Formula, Functional, Remark, n-type SBH [eV]
NbCo2Ga on Si(001), ML-r2SCAN with HSE06 band edges, this method failed a lab check, 0.44
YZn on GaAs (110), ML-r2SCAN with HSE06 band edges, this method failed a lab check, 0.45
MoB on AlGaN2 (10-10), ML-r2SCAN with HSE06 band edges, this method failed a lab check, 1.84
Ni2In3 on InGaAs2 (001), ML-r2SCAN with HSE06 band edges, this method failed a lab check, -0.01